Estimates, from a fitted model

For each compound: ML-estimated second-order elastic constant C11 [GPa]; ML-estimated T_m [kelvin]; ML-estimated shear modulus [GPa]; ML-estimated room-temperature thermal conductivity [W/(m K)]
Rb0.92Na0.08I is 25.0 853 5.3 1.11
Rb7Mn5Cl17 is 45.6 904 12.2 1.17
Mn0.38Fe0.62 is 173 1552 76 15.4
cubic Zn0.7Re0.3 [Fm-3m, no. 225] is 243 1486 77 18.6
CrCoPt is 297 1709 105 21.6
Ge3HfSi6Ti8 is 274 2020 98 7.2
Tb3Os3Ga2Si is 215 1821 63 6.9
Mo3Sb6.57Te0.43 [Im-3m] is 181 1503 61 4.41
NdNi4Sb12 is 153 1157 46.0 9.8
Mg3B2Si3O12 is 281 1740 82 4.21
SbRu2O2 is 242 1360 60 7.1
Al3In is 93 740 19.3 139
Sr3Al2C3O12 is 206 1496 58 2.87
Ti0.84Ga0.16O2 is 317 1808 88 3.76
hexagonal MgS2 [P6_3/mmc, no. 194] is 117 1285 37.9 4.72
LiCaF3 is 133 1180 44.1 3.76
Hf2.25Zr0.75N4 is 454 2740 145 4.07
Ag5Bi8 is 75 592 13.5 10.0
Fe0.58Mn0.42 is 162 1513 73 14.6
PdAlZn2 is 165 1130 47.1 70
Nb3.7Pt0.3 is 273 2179 53 25.7
PbMg0.09Nb0.91O3 is 168 1378 44.1 1.33
Sm2FeRh4Ge2 is 214 1595 60 10.7
Sb5.26Te1.74Mo3 is 182 1485 64 4.19